Surrogate-model predictions

At the estimated HSE06 level, substitutional I on the O sublattice next to a Ga_i interstitial in β-Ga2O3 shows a binding energy at E_F = the conduction band's bottom of -0.22 eV.